# Surrogate-model predictions for known or invented materials

[ML-r2SCAN meta-GGA] GaCo₃Y₃Ge₂ [Pmm2]: ferromagnetic stabilization energy relative to the lowest competing magnetic order = -35 meV per magnetic atom